Properties predicted by machine learning for possibly hypothetical materials (not simulated directly)

orthorhombic ScGe(010)/rhombohedral SrZrN2(10-14) junction by ML-r2SCAN+rVV10 => interface dipole barrier 0.9 eV